Ir in Fm-3m, dilute Cu solute; ML-DFT-r2SCAN; heat of solution ΔH_sol from the pure element 0.48 eV
melt-quenched amorphous Y₀.₃₉Al₀.₃₅Zr₀.₂₆O₁.₆₃; ML-r2SCAN with HSE06's shift (remark: a learned potential made the glass; this method failed a lab check); estimated Tauc band gap 5.48 eV
crystalline TaCd on amorphous HfO2; ML-DFT-r2SCAN (remark: a learned potential made the glass; this method failed a lab check); effective work function (EWF) 3.71 eV
Ge(110) covered by CaAg; ML-DFT-r2SCAN; energy per unit interface area -0.48 J/m^2